Estimates, from a fitted model

ML-estimated bulk modulus [GPa]:
Li2N2: 47.1
Be3Al1.96Fe0.04Si6O18: 177
Ir0.61Ru0.39: 333
Mn0.1Cr0.9B: 261
AlTi3SiN: 174
InZr2N: 157
Sc3Br2: 45.7
GaF2: 34.0
Ta3InO9: 182
ZnHO2: 54
Sm0.8Tb0.2: 37.8
Ta0.97Re0.03: 204
Ru4Cr12Y: 199
FeBi2S4: 40.0
CoMnPr2O6: 161
TlIS4 (Pnma): 15.8